Machine-learning estimates, not calculations

Task: estimate the estimated HSE06 hybrid DFT result for the Te-In pair (Te_O–In_Hf) in ferroelectric orthorhombic hafnium oxide (remark: shallow levels aren't counted).
Answer: transition level ε(+3/+1) measured from the VBM 1.47 eV